Surrogate-model predictions

compound & method & work of separation [J/m²] \\
\hline
film of P6$_{3}$/mmc ZrNi$_{3}$(0001) on P$\bar{3}$1m Ta$_{2}$N(0001) & ML-r2SCAN+rVV10 & 4.97 \\
I-4 Cu2ZnSnS4(100) on C2/c BiO2(100) & ML-r2SCAN+rVV10 & 0.28 \\